Task: estimate the ML-r2SCAN+rVV10 result for rhombohedral TeSn6O12 (space group R-3, #148).
Answer: E_f -1.61 eV/atom

Q: What does ML-PBEsol give for orthorhombic LiB6C (space group Cmce, #64)?
A: The E_f is -0.21 eV/atom.

Task: estimate the ML-r2SCAN result for CeMg2Ga4Ni (space group Imm2).
Answer: E_f -0.43 eV/atom

Task: estimate the ML-r2SCAN+rVV10 result for orthorhombic Zr4SnTe11 (space group Cmmm, #65).
Answer: E_f -0.81 eV/atom

Q: What does ML-r2SCAN give for KBaNbO4 (space group P4/nmm)?
A: The E_f is -2.91 eV/atom.

Q: What does ML-r2SCAN give for SrZr(BO3)2 (space group R-3)?
A: The E_f is -3.19 eV/atom.

Task: estimate the ML-r2SCAN result for tetragonal SrPt3As (space group P4mm, #99).
Answer: E_f -0.77 eV/atom

Task: estimate the ML-r2SCAN+rVV10 result for orthorhombic TlPaThS3 (space group Cmcm, #63).
Answer: E_f -1.69 eV/atom